Task: estimate the ML-r2SCAN+rVV10 result for Ga<sub>4</sub>SrTe<sub>7</sub> (space group Pc).
Answer: hole mass 0.88 m_e

Q: What does ML-r²SCAN give for Fe<sub>2</sub>TmSbO<sub>6</sub> (space group P2<sub>1</sub>/c)?
A: The hole mass is 21.6 m_e.